# Approximate values from a learned model for real and hypothetical materials

We ran ML-r2SCAN on Nb$_2$VCo$_3$Ru$_6$ (P6$_3$/m) and found that its total magnetic moment per atom is 0.00 Bohr magnetons per atom.